{"formula": "hexagonal AlO₂", "sg": "P6₃mc, No. 186", "case": "(0001) slab, from the bulk band edges", "xc": "ML-HSE06", "EA [eV]": 4.71}